Neural-network predictions for materials that may not exist (not calculations).

the a-P0.8Sn0.2O1.6/4H-SiC insulator-semiconductor interface was studied in ML-r²SCAN with hybrid band edges (remark: a learned potential made the glass; this method failed a lab check), where its conduction-band offset ΔE_c (P0.8Sn0.2O1.6 relative to 4H-SiC) equals 3.5 eV. In on Y's site in Y2Si2O7 [P21/c] was studied in ML-HSE06 hybrid DFT (remark: further charges may be stable), where its (-/0) thermodynamic transition level above the valence band edge equals 5.2 eV. Within ML-r2SCAN meta-GGA, a HfSn/a-Al2O3 gate stack, with 7 interfacial O atoms per nm² (remark: a learned potential made the glass; this method failed a lab check) is found to have an effective work function of 4.3 eV. Within ML-r²SCAN+rVV10 with HSE06 band edges, trigonal Er2O2Se(01-11) with a cubic FeCo(110) overlayer (remark: this method failed a lab check; 4f levels left out) is found to have an n-type barrier height of 1.3 eV. amorphous 52.7MgO·39.8SiO2·7.5Al2O3 was studied in ML-HSE06 hybrid DFT (remark: a learned potential made the glass), where its predicted electronic band gap taking tail states into account equals 5.3 eV. Within ML-r2SCAN meta-GGA, NbPt [Pmma] (remark: without LO-TO splitting) is found to have a highest Γ-point phonon frequency of 204 1/cm. Na4MgAlAs3 [P2_1/c, #14] was studied in ML-HSE06 hybrid DFT, where its high-frequency dielectric constant ε_∞ equals 6.8. Within ML-r²SCAN+rVV10, the cubic ScAl3(110)/cubic Si(100) interface, fit 2 (remark: this method failed a lab check) is found to have a separation work of 2.3 J m-2. Within ML-HSE06 + spin-orbit coupling, the CdTe–CdS0.4375Se0.5625 heterointerface on CdTe(001) (remark: this method failed a lab check) is found to have a conduction band offset (CdS0.4375Se0.5625 relative to CdTe) of -0.6 eV. The (0 0 1) surface of CaMg2F6 [P-1, #2] was studied in ML-r²SCAN+rVV10, where its γ_surf equals 0.6 J m-2. WAu5Bi [P4/mmm, #123] was studied in ML-r2SCAN meta-GGA, where its ħω_p equals 4.6 eV. Within ML-r²SCAN+rVV10, the cubic CdTe(110)/orthorhombic Pb3O4(100) interface (remark: this method failed a lab check) is found to have a separation work of 0.4 J m-2. Within ML-r2SCAN meta-GGA, Pt46Au29B21P4 glass (remark: a learned potential made the glass; the modulus is about 15% above a fully relaxed glass's) is found to have a Young's modulus of elasticity of 87 GPa. Within ML-r2SCAN meta-GGA, Mg3NpN4 [I4/mmm] is found to have an average electron effective mass of 2.7 m₀. Fm-3m InTe(111) on Fd-3m ZnGa2O4(111) was studied in ML-r²SCAN+rVV10 with HSE06 band edges (remark: this method failed a lab check), where its n-type barrier height equals 1.0 eV. Within ML-r2SCAN meta-GGA, a neutral Ge vacancy defect (v_Ge) in Fe2Al5Ge3 [P1, #1] (Ge-rich) is found to have a defect formation energy of 0.7 eV.